Surrogate-model predictions

Compound, Theory, Remark, Work of separation [J/m²]
I4/mcm Mo2B(001) on I-42m Cu2ZnGeS4(001), surrogate r2SCAN+rVV10, this method failed a lab check: work of separation, 2.73
ScB12 (110)/K3OI (110) interface, surrogate r2SCAN+rVV10, this method failed a lab check: work of separation, 1.6
Pt (110)/CoGa (110) interface, surrogate r2SCAN+rVV10, -, 4.17
HoNiSb (110)/ZrS3 (001) interface, surrogate r2SCAN+rVV10, -, 1.24